Neural-network predictions for real and hypothetical materials

## Ba2TiTe4 [P21/m]
ML-HSE06 results
estimated least direct gap with spin-orbit coupling: 1.72 eV